Estimated by a model fitted to DFT

1. monoclinic CoGe(110) deposited on hexagonal PtSn(10-10): ML-r2SCAN+rVV10 work of separation 1.9 J/m2
2. R-3m HgIn(11-20) on F-43m BP(100): ML-r2SCAN+rVV10 (remark: this method failed a lab check: work of separation) work of separation 1.7 J/m2
3. cubic LaCd(110) deposited on face-centered cubic Ac(100): ML-r2SCAN+rVV10 work of separation 1.5 J/m2
4. cubic LaZn(110) deposited on monoclinic SrBiO3(10-1): ML-r2SCAN+rVV10 (remark: this method failed a lab check: work of separation) work of separation 3.8 J/m2
5. orthorhombic MoGe2(101) deposited on orthorhombic V3B4(001): ML-r2SCAN+rVV10 work of separation 4.1 J/m2
6. trigonal La2O2S(01-11) deposited on tetragonal ZnF2(100): ML-r2SCAN+rVV10 work of separation 0.8 J/m2
7. orthorhombic Ru5Si3(100) deposited on face-centered cubic Pt(111): ML-r2SCAN+rVV10 work of separation 4.3 J/m2
8. hexagonal Co(0001) deposited on L12-ordered CuAu3(100): ML-r2SCAN+rVV10 work of separation 3.4 J/m2
9. tetragonal Nb5Se4(100) deposited on cubic Mo3Ge(100): ML-r2SCAN+rVV10 work of separation 1.7 J/m2
10. Immm Nb3B4(001) on Pca21 ZrO2(100): ML-r2SCAN+rVV10 (remark: this method failed a lab check: work of separation) work of separation 2.5 J/m2
11. P63/mmc Mo2GaC(0001) on I4/mcm Zr2Si(101): ML-r2SCAN+rVV10 work of separation 4.3 J/m2
12. hexagonal HfB2(10-11) deposited on cubic perovskite RbCaF3(100): ML-r2SCAN+rVV10 (remark: this method failed a lab check: work of separation) work of separation 1.3 J/m2